Machine-learning estimates, not calculations

{"formula": "monoclinic HfO2", "sg": "P21/c", "case": "nearest-neighbor pair of phosphorus on the hafnium site and indium replacing a hafnium atom", "xc": "surrogate HSE06", "equilibrium binding energy at the host's own trapped hole's level [eV]": 0.49}